Within ML-r2SCAN+rVV10, tetragonal BiSc₆Te₅ [P4/nbm] is found to have an elastic shear modulus of 37 GPa. Al (111) (Fm3̄m) on an AlInN₂ (100) (Pmc2₁) [wurtzite (11-20)] substrate was studied in ML-r2SCAN+rVV10 with HSE06 band edges (remark: this method failed a lab check), where its Schottky barrier to the conduction band equals 0.4 eV. Within ML-DFT-r2SCAN, tetragonal MgN₂Zr [I4̄2d] is found to have an elastic shear modulus of 47 GPa. In0.875Ga0.125As/In0.3125Ga0.6875As0.5Sb0.5 on InP(001) was studied in ML-HSE06 with spin–orbit coupling (remark: this method failed a lab check), where its conduction band offset ΔEc (positive if lower in In₀.₈₇₅Ga₀.₁₂₅As) equals 0.5 eV. Within ML-DFT-r2SCAN, rhombohedral Ca₂Mn₇O₈V₇ [R3m] is found to have an E_f of -1.6 eV atom⁻¹. Within ML-DFT-r2SCAN, Sb and Gd on each other's sites in Gd3SbO7 [P-1] (charge: 0) is found to have an energy required to interchange two atoms on nearby lattice sites of 2.0 eV. Within ML-DFT-r2SCAN, FeNb in contact with amorphous Al₂O₃ (remark: a learned potential made the glass) is found to have an unrelaxed W_sep of 2.6 J/m². Within ML-r2SCAN+rVV10, a monoclinic Ga₂K₂STe₃(101) slab [C2] is found to have an ionization potential of 5.0 eV. A dilute Rh solute in Pd [Fm-3m] was studied in ML-DFT-r2SCAN, where its enthalpy of dissolution of the solute from its elemental form equals 0.2 eV. Within ML-DFT-r2SCAN, Ga5Sb3O12 [Ia-3d] is found to have an elastic shear modulus of 63 GPa. Within ML-r2SCAN+rVV10 with HSE06 band edges, R-3m B6P(01-12) on Pnma GdScO3(100) (remark: 4f levels left out) is found to have a valence band offset ΔEv (positive if lower in GdScO₃) of 2.5 eV. a tetragonal F₂In₂O₅Sr₃(001) slab [I4/mmm] was studied in ML-DFT-r2SCAN, where its surface energy per unit area equals 0.6 J/m².